Task: estimate the ML-r²SCAN result for a dilute Y solute in W (space group Im-3m).
Answer: solution energy referenced to the solute's elemental chemical potential 2.49 eV

Task: estimate the ML-HSE06 result for tetragonal neodymium niobate (space group I41/a).
Answer: ion-clamped dielectric constant 4.05

Task: estimate the ML-r²SCAN+rVV10 result for Zn0.83In0.12Mg0.05O1.06 glass (remark: a learned potential made the glass).
Answer: energy of formation from the elements -1.62 eV atom⁻¹

Q: What does ML-r²SCAN give for copper dissolved at low concentration in tetragonal tin (space group I41/amd)?
A: The solution energy referenced to the solute's elemental chemical potential is 0.75 eV.

Task: estimate the ML-r²SCAN+U result for monoclinic CaNiSeSO8 (space group C2/m) (300 K).
Answer: κL (isotopically pure) 2.63 W/mK

Task: estimate the ML-r²SCAN with HSE06's shift result for Ge32Sb18Se46Te4 glass (remark: a learned potential made the glass; this method failed a lab check).
Answer: estimated band gap energy by the Tauc method 0.83 eV

Q: What does ML-r²SCAN+rVV10 give for monoclinic AuSbS4 (space group P2/m)?
A: The estimated electronic band gap is 0.56 eV.

Q: What does ML-r²SCAN+rVV10 give for the (10-12) face of hexagonal boron monoselenide (space group P63/mmc)?
A: The E_vac − E_VBM is 5.48 eV.

Task: estimate the ML-r²SCAN result for the (131) face of monoclinic HfTa5N6 (space group C2/m).
Answer: surface energy σ 1.42 J/m²

Q: What does ML-r²SCAN+rVV10 with HSE06 band edges give for P4/mmm MnPt(001) on P-4m2 AlInP2(100) [zincblende (110)] (remark: this method failed a lab check)?
A: The Schottky barrier Φn is 0.99 eV.

Q: What does ML-RPBE give for the (10-12) face of hexagonal Np3Ta2Nb5Pt9 (space group P63/mmc)?
A: The ΔE_H (RPBE) is -0.68 eV.

Q: What does ML-r²SCAN give for monoclinic Mg8Sb4TeWO24 (space group Cc)?
A: The static dielectric constant is 12.6.

Task: estimate the ML-r²SCAN+U result for monoclinic BaMoF7 (space group P21/c).
Answer: rigidity modulus 15.3 GPa

Q: What does ML-r²SCAN give for a neutral vacant O site (Va_O) in orthorhombic iron(II) tungstate (space group Cmmm) (O-rich limit)?
A: The formation energy E_f is 4.84 eV.

Task: estimate the ML-r²SCAN+rVV10 result for the (103) face of tetragonal NdAlZnTe4 (space group I-4) (remark: 4f levels left out).
Answer: E_vac − E_VBM 5.41 eV

Q: What does ML-r²SCAN give for Th2Ru2In (space group Cmmm)?
A: The rigidity modulus is 33.1 GPa.

Task: estimate the ML-r²SCAN result for La-doped Ir at 600 K.
Answer: grain-boundary segregation free energy ΔG_seg -2.20 eV

Q: What does ML-HSE06 on a learned potential's paths give for Sc vacancy migration in cubic Sc3Al5O12 (space group Ia-3d) (ion charge: 3, path: the easiest)?
A: The Em is 2.62 eV.

Q: What does ML-r²SCAN+rVV10 give for TiO2-WO3-HfO2 glass (23 mol% WO3 and 10 mol% HfO2, balance TiO2) (remark: a learned potential made the glass)?
A: The mass density is 5.19 g/cm3.

Task: estimate the ML-r²SCAN result for Zn35MgO36 (space group P3m1).
Answer: K0 149 GPa

Task: estimate the ML-r²SCAN+rVV10 result for S40Sb32Sn13Y15 glass (remark: a learned potential made the glass).
Answer: Young's modulus 35.9 GPa

Task: estimate the ML-RPBE result for the (021) face of orthorhombic Mg3Sc3Si2B (space group Cmmm).
Answer: ΔE_C (RPBE) 1.69 eV

Q: What does ML-r²SCAN+rVV10 give for a neutral vacant Hg site (Va_Hg) in cubic Hg4N2Se (space group Fd-3m) (Hg-rich limit)?
A: The formation energy E_f is 0.86 eV.

Q: What does ML-r²SCAN give for the (20-23) face of hexagonal LaPt2Sn (space group P63/mmc)?
A: The surface energy σ is 1.12 J/m².